Estimated by a model fitted to DFT

With surrogate HSE06, we obtain for Re replacing a Ga atom beside Mn substituting for Ga in zinc-blende GaP (F-43m) (remark: shallow levels aren't counted) a E(-1/-2) − E_VBM of 2.05 eV.
Calculations on Se on interstitial sites with charge +2 in HfO2 (monoclinic) with ML-predicted HSE06 yield a migration barrier of 2.77 eV.
With ML-HSE06, we obtain for the Sn_Zn-V_Zn pair [-2] in ZnTe (zinc-blende) a rate-limiting migration barrier of 1.5 eV.
Calculations on a nearest-neighbor pair of a missing Ga atom and Si in place of one N atom in α-GaN with ML-HSE06 (remark: shallow levels aren't counted) yield a E(+1/0) − E_VBM of 1.66 eV.